{"formula": "melt-quenched amorphous (SiO₂)₀.₇₇₄(La₂O₃)₀.₁₉(TiO₂)₀.₀₃₆", "xc": "an ML model of a learned potential", "dens. [g/cc]": 3.66}
{"formula": "V₃B₂(100)/AgCuS(110), coincidence cell 2", "xc": "ML-r²SCAN+rVV10", "remark": "this method failed a lab check", "interfacial work of separation [J/m²]": 3.34}
{"formula": "TlI3", "sg": "Pnma", "xc": "ML-r²SCAN+rVV10", "conduction-band effective mass [m0]": 1.00}
{"formula": "Fe2 Mg2 O5", "sg": "Pbam", "case": "(201) facet", "xc": "ML-r2SCAN", "ionization energy [eV]": 4.82}
{"formula": "Al2 As2 O7 Ra1", "sg": "R32", "xc": "ML-r2SCAN", "static dielectric constant": 7.6}
{"formula": "Ir4 N16 Nb1 Sb3 Zn8", "sg": "P1", "case": "(011̄) facet", "xc": "ML-r2SCAN", "surface formation energy [J/m²]": 1.13}
{"formula": "Al6 Ga2 Po9 Se3", "sg": "C2/c", "xc": "ML-HSE06", "estimated bandgap energy [eV]": 1.57}
{"formula": "Br4 O3 Rb10", "sg": "I4/mmm", "xc": "ML-r²SCAN+rVV10", "ΔH_f [eV atom⁻¹]": -1.55}
{"formula": "Hf2 V2 W2 Zn1", "sg": "I4/mmm", "xc": "ML-r2SCAN", "room-temperature resistivity [μΩ-cm]": 41.4}
{"formula": "a-Fe₆₀Ni₄Ge₄P₃₂ (at.%)", "xc": "ML-r2SCAN", "remark": "a learned potential made the glass; the modulus is about 15% above a fully relaxed glass's", "modulus of elasticity [GPa]": 147}
{"formula": "In2 Se1 Si1", "sg": "I4̄2d", "case": "(001) facet", "xc": "ML-RPBE", "DFT-RPBE adsorption energy E_ads of H [eV]": 0.21}
{"formula": "Bi3 Gd1 O6", "sg": "I4̄2m", "xc": "ML-r²SCAN+U", "remark": "without LO-TO splitting", "highest optical phonon frequency at Γ [cm⁻¹]": 582}
{"formula": "O7 Rb2 Sc4", "sg": "P3̄1m", "xc": "ML-r²SCAN, quasi-harmonic to first order", "r²SCAN orientation-averaged coefficient of linear thermal expansion at room temperature [ppm/K]": 9.8}
{"formula": "zirconium tungsten oxide glass (W/(Zr+W) = 0.11)", "xc": "ML-r²SCAN with HSE06's shift", "remark": "a learned potential made the glass; this method failed a lab check", "estimated Tauc bandgap E_g [eV]": 4.36}
{"formula": "melt-quenched amorphous (TiO₂)₀.₆(BaO)₀.₄", "xc": "ML-r²SCAN+rVV10", "remark": "a learned potential made the glass", "formation energy per atom [eV atom⁻¹]": -3.38}
{"formula": "V3Cr2Ga3", "sg": "Imm2", "xc": "ML-r2SCAN", "estimated bandgap energy [eV]": 0.00}